These calculated values have been blurred a little, so none is exact

formula, symmetry, system, theory, remark, result
polar orthorhombic hafnia, -, "vacancy-mediated F diffusion on the O sublattice, singly positive", approximate r2SCAN meta-GGA, "At the highest saddle the closed shell isn't the lowest electronic state; If the spin changes on the way, to 2 unpaired electrons, the barrier in r2SCAN could be as low as 2.42 eV; If the spin changes on the way, to 2 unpaired electrons, the barrier in HSE06 could be as low as 2.57 eV; In r2SCAN, in the smaller cell, this record's own spin lies at only 1.73 eV at the highest saddle of the path with 2 unpaired electrons", Em along [0 0 1] 3.15 eV
monoclinic zirconium dioxide, "P21/c, No. 14", Ti–Si defect pair (Ti_Zr–Si_Zr), approximate HSE06 hybrid DFT, some electrons of Si_Zr–Ti_Zr(-2) may be the host's own, E_bind for Si_Zr^- + Ti_Zr^- → (Si_Zr-Ti_Zr)^2- (positive means attraction) 0.52 eV
α-quartz SiO2, P3221, B on Si's site next to Ge on Si's site, approximate HSE06 hybrid DFT, -, E_bind for B_Si^+ + Ge_Si^0 → (B_Si-Ge_Si)^+ (positive means attraction) -0.32 eV
diamond-cubic germanium, -, P–Al defect pair (P_Ge–Al_Ge), approximate HSE06 hybrid DFT, -, E_bind for Al_Ge^- + P_Ge^+ → (Al_Ge-P_Ge)^0 (positive means attraction) 0.15 eV
α-quartz germania, -, Hf–Al defect pair (Hf_Ge–Al_Ge), approximate HSE06 hybrid DFT, -, (-/0) level relative to the valence band maximum 2.1 eV
diamond cubic silicon, "Fd-3m, No. 227", P–As defect pair (P_Si–As_Si), approximate HSE06 hybrid DFT, -, E_bind for EF = Ev + Eg/2 (positive means attraction) -0.81 eV
alpha-aluminum oxide, -, La–Ga defect pair (La_Al–Ga_Al), approximate HSE06 hybrid DFT, -, E_bind for Ga_Al^0 + La_Al^+ → (Ga_Al-La_Al)^+ (positive means attraction) 0.2 eV
4H-silicon carbide, -, H–Mg defect pair (H_i–Mg_Si), approximate HSE06 hybrid DFT, -, E_bind for Mg_Si^- + H_i^+ → (Mg_Si-H_i)^0 (positive means attraction) 2.04 eV
hcp titanium, -, B_i diffusion, approximate r2SCAN meta-GGA, -, migration barrier in the (0 0 1) plane 1.39 eV
wurtzite gallium(III) nitride, -, N–Si defect pair (N_i–Si_Ga), approximate HSE06 hybrid DFT, -, (+/2+) level relative to the valence band maximum 0.52 eV
Pt, Fm-3m, "Mg migration by the vacancy mechanism, fcc, on Pt's site, paired with a vacancy of Pt", approximate r2SCAN meta-GGA, -, energy barrier for three-dimensional migration 0.85 eV
zinc-blende boron nitride, -, O–C defect pair (O_N–C_B), approximate HSE06 hybrid DFT, -, (+/2+) level relative to the valence band maximum 2.15 eV
HZO, "Pc, No. 7", "Y–La defect pair (Y_Hf–La_Hf), chemically ordered alloy", approximate HSE06 hybrid DFT, -, E_bind for neutral defects (positive means attraction) 0.4 eV
La2O3, P-3m1, "Hf migration by the vacancy mechanism, hexagonal, on La's site, paired with a vacancy of La, charge -2", approximate r2SCAN meta-GGA, -, migration barrier in the (0 0 1) plane 2 eV
beta-gallium(III) oxide, "C2/m, No. 12", Zn–Ti defect pair (Zn_Ga–Ti_Ga), approximate HSE06 hybrid DFT, -, E_bind for Ti_Ga^0 + Zn_Ga^- → (Ti_Ga-Zn_Ga)^- (positive means attraction) 0.31 eV
zinc-blende GaAs, F-43m, C on As's site next to Si on As's site, approximate HSE06 hybrid DFT, -, E_bind for neutral defects (positive means attraction) -0.19 eV
rutile stannic oxide, -, Zn–In defect pair (Zn_Sn–In_Sn), approximate HSE06 hybrid DFT, -, E_bind for In_Sn^- + Zn_Sn^2- → (In_Sn-Zn_Sn)^3- (positive means attraction) -0.21 eV
wurtzite aluminum nitride, -, N–B defect pair (N_i–B_Al), approximate HSE06 hybrid DFT, -, (0/+) level's depth below the conduction band minimum 3.74 eV
hafnium orthosilicate, "I41/amd, No. 141", Ti–N defect pair (Ti_Hf–N_O), approximate HSE06 hybrid DFT, N_O–Ti_Hf(+4) may not be converged; the host may rearrange around N_O–Ti_Hf(+4), (3+/4+) level relative to the valence band maximum 0.16 eV
zinc-blende ZnS, -, "Hf_i diffusion, net charge +4", approximate r2SCAN meta-GGA, "In r2SCAN a form with the displaced host atom further from the guest, or the host further rearranged, lies up to 0.3 eV below the lowest compact form", energy barrier for three-dimensional migration 1.14 eV
InGaZnO4, P2/m, "Ga on Zn's site next to N on O's site, an ordered alloy", approximate HSE06 hybrid DFT, Ga_Zn–N_O(+4) may not be converged, (+/4+) level relative to the valence band maximum 0.62 eV
beta-silicon nitride, -, B–Al defect pair (B_Si–Al_Si), approximate HSE06 hybrid DFT, the host may rearrange around Al_Si–B_Si(+1), "E_bind for p-type limit, EF = Ev (positive means attraction) 0.51 eV"